Task: estimate the ML-r2SCAN result for the Cu2CaS2(101) surface in Pnma (from the bulk band edges).
Answer: E_vac − E_VBM 4.30 eV

Q: What does ML-r2SCAN give for AlPt6Ti in Fm-3m?
A: The plasma energy is 3.52 eV.

Task: estimate the ML-r2SCAN result for CaAg on CdSe(10-10).
Answer: γ_int -2.17 J/m2

Task: estimate the ML model of an optimally tuned hybrid with spin-orbit coupling result for La2HgTiO6 in P21/c.
Answer: estimated band gap 3.79 eV

Q: What does ML-DD-RSH-CAM give for Pt incorporated on the F sublattice in orthorhombic CaKF3 in Pnma (remark: further charges may be stable)?
A: The (0/−1) defect level above the top of the valence band is 8.24 eV.

Q: What does ML-r2SCAN+rVV10 give for Fm-3m SrS(100) on I-42d CuInS2(110), lattice match 2 (remark: this method failed a lab check)?
A: The ideal work of separation (W_sep) is 0.54 J/m2.

Q: What does ML-r2SCAN give for Ru2Cu4Ga5Mn5 in P4mm?
A: The plasma energy is 3.48 eV.

Q: What does ML-r2SCAN give for the Ga2BaGeS6(0001) surface in P3 (from the bulk band edges)?
A: The E_vac − E_VBM is 5.08 eV.